Machine-learning estimates, not calculations

We ran estimated HSE06 on a complex of oxygen substituting for aluminum and interstitial manganese in theta-Al2O3 and found that its binding energy (positive if they attract) (O_Al(0) + Mn_i(+1) → O_Al–Mn_i(+1)) is 3.29 eV.
We ran ML-HSE06 on C on the Sc sublattice and Ti substituting for Sc on neighbouring sites in cubic Sc2O3 (Ia-3) (remark: shallow levels aren't counted) and found that its transition level above valence band (-2/-3) is 4.77 eV.
When gold on the carbon site paired with a bismuth atom occupying a carbon site in 4H-SiC (P63mc) is calculated with estimated HSE06 (remark: shallow levels aren't counted), the +1/0 level relative to the VBM is 1.17 eV.
We ran estimated HSE06 on the O monovacancy directly beside the Ag-on-Ti substitution in rutile (TiO2) and found that its defect-pair binding energy for Ag_Ti(-1) + v_O(+2) → Ag_Ti–v_O(+1) is 0.72 eV.
When the nearest-neighbour pair of Ta at a site normally held by Si and F at an interstitial site in hafnon, HfSiO4 is calculated with ML-estimated HSE06, the binding energy for Ta_Si(+1) + F_i(+1) → Ta_Si–F_i(+2) is 0.02 eV.
When the -1 state of As substituting Zn and migrating via a Zn vacancy in wurtzite ZnO is calculated with ML-predicted r2SCAN, the migration barrier is 1.69 eV.
When interstitial O in the first coordination shell of As occupying one Hf site in monoclinic HfO2 (P21/c) is calculated with ML-predicted HSE06, the defect-pair binding energy for As_Hf(-3) + O_i(-2) → As_Hf–O_i(-5) is -0.71 eV.
We ran surrogate HSE06 on F on S's site next to Si on Mo's site in 2H-MoS2 (P63/mmc) (remark: shallow levels aren't counted) and found that its transition level above valence band (-1/-2) is 1.42 eV.